# Estimates from a network trained on simulations for real and hypothetical materials (not first-principles results)

O12Pd2SbSc4V2 [P63/mmc] by ML-r²SCAN => optical reflectivity R at 550 nm 18.8 %
InTh3Zr3N8 (indium thorium zirconium nitride) [R-3m] by ML-r²SCAN => opaque-surface solar absorptance α_sol 63.5 %